Approximate values from a learned model for real and hypothetical materials.

formula & space group & system & functional & remark & result \\
\hline
LiBaAlAs2 & C2/m & - & ML-HSE06 & - & high-frequency relative permittivity 8.1 \\
Cu2CaGeSe4 & I-42m & - & ML-DD-r2SCANH with spin-orbit coupling & - & predicted E$_{gap}$ 1.61 eV \\
YCo$_{3}$Cu$_{8}$Ni$_{14}$ & Pmm2, #25 & - & ML-r²SCAN & - & plasma energy 3.98 eV \\
Ag2MgSiTe4 & I-4 & Mg–Si exchange defect, charge: 0 & ML-r2SCAN+rVV10 & - & energy cost of swapping two nearby atoms 1.22 eV \\
BaPt$_{2}$S$_{3}$ & P4$_{1}$2$_{1}$2, #92 & P$_\text{S}$ & ML-DD-RSH-CAM & further charges may be stable & (0/-1) charge transition level above the VBM 0.95 eV \\
tetragonal MgF$_{2}$(100) deposited on cubic GaAs(100), fit 2 & - & - & ML-r2SCAN+rVV10 & this method failed a lab check & interface separation energy 0.38 J m⁻² \\
amorphous As73Al27 oxide & - & - & ML-r2SCAN+rVV10 & a learned potential made the glass & volumetric mass density 3.73 g/cm^3 \\
cobalt blue (CoAl$_{2}$O$_{4}$) & - & (210) slab, from the bulk band edges & ML-r²SCAN & - & valence band maximum below the vacuum level 5.74 eV \\
ML BiOI/VTe$_{2}$ interface & - & - & ML-r2SCAN+rVV10 & - & unrelaxed W$_{sep}$ 0.23 J m⁻² \\
Er5Ga3 on ZnO(0001) & - & - & ML-r2SCAN with HSE06 band edges & this method failed a lab check; 4f levels left out & electron Schottky barrier -0.43 eV \\
melt-quenched amorphous Al$_{0.65}$Si$_{0.22}$Ta$_{0.13}$O$_{1.001}$N$_{0.493}$ & - & - & ML-r²SCAN & a learned potential made the glass & zero-frequency dielectric constant 10.0 \\
Fe(110)/YF$_{3}$(010) interface & - & - & ML-r2SCAN+rVV10 with HSE06 band edges & - & electron Schottky barrier 3.59 eV \\
La$_{4}$SbN$_{2}$ & Cmcm, #63 & - & ML-r²SCAN & - & bulk modulus B$_{0}$ 75 GPa \\
calcium hafnate (CaHfO$_{3}$) & R$\bar{3}$, #148 & diffusion of interstitial Hf, ion charge: 2, path: the easiest & ML-r2SCAN on a learned potential's paths & - & migration energy barrier 2.19 eV \\
NaPbLa$_{5}$O$_{9}$ & P2$_{1}$/c, #14 & Be$_\text{La}$ & ML-HSE06 & further charges may be stable & (0/-1) charge transition level above the VBM 0.67 eV \\
Mg$_{3}$Zr$_{6}$In$_{3}$Si$_{19}$C$_{7}$ & P$\bar{3}$1m, #162 & - & ML-r²SCAN & - & G 71 GPa \\
(111)-oriented AgCo$_{2}$Sn surface & Fm$\bar{3}$m, #225 & - & ML-r²SCAN & - & E$_{vac}$ − E$_{F}$ 4.20 eV \\
Ba$_{3}$CeU$_{2}$O$_{9}$ & P3m1, #156 & - & ML-r2SCAN+U & - & formation energy per atom -3.46 eV atom⁻¹ \\
melt-quenched amorphous (HfO$_{2}$)$_{0.742}$(Ta$_{2}$O$_{5}$)$_{0.258}$ & - & - & ML-r2SCAN+rVV10 & a learned potential made the glass & formation energy -3.43 eV atom⁻¹ \\
(010)-oriented La$_{3}$In$_{4}$Al$_{2}$ surface & C2/m, #12 & - & ML-r²SCAN & - & E$_{vac}$ − E$_{F}$ 3.80 eV \\
Ga$_{4}$SnSb$_{2}$Te & I$\bar{4}$, #82 & - & ML-r2SCAN+rVV10 & - & G 30.6 GPa \\
(11$\bar{2}$0)-oriented Cd$_{3}$SiTe$_{3}$S$_{4}$ surface & P3c1, #158 & from the bulk band edges & ML-HSE06 & - & valence band maximum below the vacuum level 5.26 eV \\
melt-quenched amorphous P$_{0.77}$Lu$_{0.23}$O$_{0.908}$N$_{0.908}$ & - & - & ML-r²SCAN & a learned potential made the glass & zero-frequency dielectric constant 8.5 \\
CaY2Te4 & Pnma & Eu on Ca's site, in the growth that favours it most & ML-r2SCAN with HSE06 band edges & further charges may be stable & ΔH$_{f}$ (E$_{F}$ = E$_{VBM}$ + E$_{g}$/2) -0.10 eV \\